Estimates from a network trained on simulations (not first-principles results)

Calculations on RhSbTeO6 (P321) with ML-HSE06 yield an estimated band gap of 2.12 eV.
With ML-DD-r²SCANH with spin-orbit coupling, we obtain for Ru2In2O7 (C2/m, monoclinic) an estimated band gap of 1.87 eV.
Calculations on SnTe3 (P-421m, tetragonal) with ML-HSE06+D3 yield an estimated band gap of 0.00 eV.
With ML-HSE06, we obtain for K2NaGeF8 (P-1, triclinic) an estimated band gap of 4.16 eV.
Calculations on Dy3CdO2B2H8Cl4F (Pm, monoclinic) with ML-HSE06 (remark: 4f levels left out) yield an estimated band gap of 4.92 eV.
Calculations on Mg2O2F2 (C2/m, monoclinic) with an ML model of an optimally tuned hybrid with spin-orbit coupling yield an estimated band gap of 8.79 eV.
With ML-HSE06, we obtain for KMgTe2 (I-4m2) an estimated band gap of 0.22 eV.
With ML-HSE06, we obtain for ZnAgAsO4 (I-4, tetragonal) an estimated band gap of 2.93 eV.
Calculations on CsY4V9P2O25 (P1) with ML-DD-RSH-CAM with spin-orbit coupling yield an estimated band gap of 3.35 eV.
With ML-HSE06, we obtain for NbSbAs2O10 (Pnna, orthorhombic) an estimated band gap of 4.33 eV.
With ML-DD-r²SCANH with spin-orbit coupling, we obtain for GeSiSe4 (C2, monoclinic) an estimated band gap of 2.60 eV.
With ML-HSE06, we obtain for Sc2Y2Po3N2 (Pm, monoclinic) an estimated band gap of 0.89 eV.
Calculations on Cd4Pb3CsF12 (Im-3, cubic) with ML-HSE06 yield an estimated band gap of 0.00 eV.
With ML-HSE06, we obtain for SnPbCd2K4 (Amm2, orthorhombic) an estimated band gap of 0.31 eV.
With ML-HSE06, we obtain for Ge12H11Cl2HgNOMo (P-1, triclinic) an estimated band gap of 1.28 eV.
Calculations on SrYAuSe2S (Cmcm) with ML-DD-RSH-CAM with spin-orbit coupling yield an estimated band gap of 2.34 eV.
With ML-HSE06, we obtain for Ru6SnO18 (Amm2, orthorhombic) an estimated band gap of 0.03 eV.
With ML-HSE06, we obtain for Zr15HfLu16O56 (Cm, monoclinic) an estimated band gap of 5.81 eV.
With ML-HSE06, we obtain for ZnGe2CN2 (Cmc21) an estimated band gap of 3.16 eV.
With ML-HSE06, we obtain for SrGd2F8 (C2/m) an estimated band gap of 9.23 eV.
With ML-HSE06, we obtain for Ba3Mn5In2Ge5N5 (R3m) an estimated band gap of 0.00 eV.
With ML-HSE06, we obtain for RuCaTl2O6 (C2, monoclinic) an estimated band gap of 0.78 eV.
Calculations on TiPbRb2O4 (R3m, rhombohedral) with ML-HSE06 yield an estimated band gap of 4.53 eV.
With ML-HSE06, we obtain for Pb2In2S5 (C2/m) an estimated band gap of 1.46 eV.
With ML-HSE06, we obtain for Ca2Mn10As3PtCN3 (P-6m2) an estimated band gap of 0.00 eV.
With ML-HSE06, we obtain for ZnCd4Te5 (I-4, tetragonal) an estimated band gap of 1.68 eV.
With ML-HSE06, we obtain for PbV(AsO4)2 (C2/m) an estimated band gap of 3.06 eV.
With ML-HSE06, we obtain for PdScSr2O6 (P21/c, monoclinic) an estimated band gap of 0.00 eV.
With ML-HSE06+D3, we obtain for ScTlSe2 (P63/mmc, hexagonal) an estimated band gap of 1.00 eV.
Calculations on Hf4Co4Sb3Te (P-43m) with ML-HSE06 yield an estimated band gap of 0.00 eV.
Calculations on Si3BC3N (R3m, rhombohedral) with ML-DD-r²SCANH yield an estimated band gap of 2.48 eV.
With ML-HSE06, we obtain for ScK2RbGe2 (P21, monoclinic) an estimated band gap of 0.89 eV.